{"formula": "Nb₁₀FeCu₂As₂P₂", "sg": "Pm", "xc": "ML-DFT-r2SCAN", "Poisson ratio": 0.28}
{"formula": "Ba₈In₆O₁₇", "sg": "C2/m", "xc": "ML-DFT-r2SCAN", "Poisson ratio": 0.32}
{"formula": "Sc6RuGe2", "sg": "P-62m", "xc": "ML-DFT-r2SCAN", "Poisson ratio": 0.28}
{"formula": "Mg₈Ti₇Sn₆Au", "sg": "C2/m", "xc": "ML-DFT-r2SCAN", "Poisson ratio": 0.25}